Surrogate-model predictions

{"compound": "4H-SiC", "system": "Ge_{C}-Mnᵢ associate", "method": "ML-estimated HSE06 hybrid DFT", "binding energy of the complex (> 0 is attractive) for EF at the CBM [eV]": 0.16}